RhAuZn<sub>4</sub> (No. 12) by ML-DFT (r2SCAN) → ε<sub>2</sub> at 633 nm 13.7